Output of a DFT surrogate for known or invented materials (not calculations).

We ran ML-r2SCAN+rVV10 on trigonal La6Ge3Se14 in P3 and found that its ω_LO,max at Γ is 296 1/cm.

When tetragonal CsCuMoS4 in I-4 is calculated with ML-r2SCAN+rVV10, the ω_LO,max at Γ is 480 1/cm.

We ran ML-DFT-r2SCAN on orthorhombic BaZn(CN2)2 in Pbca and found that its ω_LO,max at Γ is 2238 1/cm.

When rhombohedral LuAc2AlO6 in R-3 is calculated with ML-DFT-r2SCAN, the ω_LO,max at Γ is 698 1/cm.